Estimates for ideal, clean interfaces

trigonal NiTe2 (0001)/rhombohedral GeTe (11-20) junction; ML-r2SCAN+rVV10 (remark: this method failed a lab check: work of separation); ideal work of separation (W_sep) 0.42 J/m^2
I-42d CdSnAs2(101) on P42/mnm TiO2(110); ML-r2SCAN+rVV10; ideal work of separation (W_sep) 0.39 J/m^2
cubic CoAl (100)/TiSi2 (111) [Fddd] junction; ML-r2SCAN+rVV10; ideal work of separation (W_sep) 5.42 J/m^2
rhombohedral Y2C (10-14)/orthorhombic V6Si5 (010) junction; ML-r2SCAN+rVV10; ideal work of separation (W_sep) 2.76 J/m^2
hexagonal Pt2Ge (11-21)/L12 ThRh3 (111) junction; ML-r2SCAN+rVV10; ideal work of separation (W_sep) 3.61 J/m^2
F-43m GaAs(110) on Pm-3m Ca3BiN(110); ML-r2SCAN+rVV10; ideal work of separation (W_sep) 0.8 J/m^2
I4/mcm Co2B(211) on C2/m As2Te3(201); ML-r2SCAN+rVV10 (remark: this method failed a lab check: work of separation); ideal work of separation (W_sep) 2.05 J/m^2
cubic FeNi3 (110)/orthorhombic CoGe2 (110) junction; ML-r2SCAN+rVV10; ideal work of separation (W_sep) 3.91 J/m^2